Machine-learning estimates, not calculations

Formula; Functional; Remark; Interfacial work of separation [J m⁻²]
F-43m YPtSb(110) on I-4 BAsO4(100); ML-r2SCAN+rVV10; -; 1.9
Ta2O5(111) with a CuPd(110) overlayer; ML-r2SCAN+rVV10; this method failed a lab check: a work of adhesion's change between two substrates; 1.1
film of V8N(100) on Na(100); ML-r2SCAN+rVV10; -; 1.4
film of NiAl(111) on InP(111)B; ML-r2SCAN+rVV10; this method failed a lab check: work of separation; 2.7
film of AlB2-type YSi2(11-20) on CaGeN2(110); ML-r2SCAN+rVV10; this method failed a lab check: work of separation; 1.6
film of SmRh(111) on rhombohedral Ga2O3(0001); ML-r2SCAN+rVV10; this method failed a lab check: work of separation; 3.3
film of Th(100) on WB(001); ML-r2SCAN+rVV10; -; 3.7
Pbam Ru5Si3(010) on Fm-3m HfC(100); ML-r2SCAN+rVV10; -; 3
Sr-terminated SrMoO3(001) with a Pt(001) overlayer; ML-r2SCAN+rVV10; this method has passed no lab check, and failed one on pairs that react; 2
Cmcm NiB(110) on Fm-3m Rb2PtCl6(110); ML-r2SCAN+rVV10; this method failed a lab check: work of separation; 0.6
film of Cr5B3(001) on cubic PbTiO3(100); ML-r2SCAN+rVV10; this method failed a lab check: work of separation; 4.1
Al-terminated LiAlO2(101) with a Pb(111) overlayer; ML-r2SCAN+rVV10; this method failed a lab check: a work of adhesion's change between two substrates; 0.6
film of PtCoO2(0001) on Cs2P3(001); ML-r2SCAN+rVV10; this method failed a lab check: work of separation; 1.1
P4/mmm CoPt(100) on Pm-3m ScAl3(100); ML-r2SCAN+rVV10; -; 4.3
Ca-terminated CaTiO3(010) with a K(110) overlayer; ML-r2SCAN+rVV10; this method failed a lab check: a work of adhesion's change between two substrates; 0.3
film of V3B4(001) on MgCN2(11-20); ML-r2SCAN+rVV10; this method failed a lab check: work of separation; 1.9